Every entry in this file is a machine-learned estimate of what the listed functional would return, not a calculated or measured result. Some random noise has been added.

As for the Cu–Al complex (Cu<sub>Si</sub>–Al<sub>i</sub>) in diamond cubic Si (Fd-3m), the association energy (neutral defects, positive means attraction) with ML-estimated hybrid DFT (HSE06) comes out at about 3.3 eV.
Going by ML-estimated hybrid DFT (HSE06), the attachment energy (one extra neutral interstitial joining a neutral cluster, positive if bound) for interstitial nickel held at a vacant site bordered by four Ga in substitutional positions in Ge (germanium) should be 2.22 eV.
The ML-estimated hybrid DFT (HSE06) data give the pairing energy (> 0 is attractive) for neutral pair from neutral constituents for the In_Ge-Ptᵢ complex in zinc-blende SiGe (ordered arrangement of the alloy atoms) as 1.63 eV.
In the ML-estimated hybrid DFT (HSE06) description of an extra titanium atom between lattice sites added to a vacancy whose nearest neighbours include one Bi in diamond cubic silicon, the trap binding energy (last interstitial only, all species neutral, positive if trapped) is 2.4 eV.
Density functional theory with ML-estimated hybrid DFT (HSE06) puts the binding energy (neutral defects, energy cost of separating the pair) for a substitutional Mn atom neighboring a substitutional Cu atom in diamond cubic silicon at 0.53 eV.
The ML-estimated hybrid DFT (HSE06) result for the complex binding energy (positive = bound) for neutral defects of Cr on Ge's site next to interstitial Au in zinc-blende SiGe (F-43m, an ordered alloy) is 1.3 eV.
The value we adopt for the ML-estimated hybrid DFT (HSE06) binding energy E_b for neutral defects (> 0 is attractive) of a complex of a Ga substitutional and a vanadium substitutional in α-germanium is about 0.7 eV.
Property: binding energy Eb (isolated defects minus complex) for neutral defects; system: a pair made of niobium on a lattice site and fluorine at an interstitial site in silicon-I; ML-estimated hybrid DFT (HSE06) value: 2.0 eV.
With the ML-estimated hybrid DFT (HSE06) functional, the binding energy E$_b$ (positive means attraction) for neutral defects for Si on Ge's site next to interstitial Zn in diamond-cubic Ge (Fd-3m) works out to about 0.6 eV.
In ML-estimated hybrid DFT (HSE06), the binding energy of the complex (neutral defects, isolated defects minus complex) associated with the Sr_Ge-Au_i associate in diamond-cubic germanium (Fd-3m, no. 227) is 1.9 eV.
What does ML-estimated hybrid DFT (HSE06) give for the binding energy (positive if they attract) (between neutral defects) of the S-Li pair (S(Ge)–Li(Ge)) in diamond-cubic Ge? about 2.5 eV.
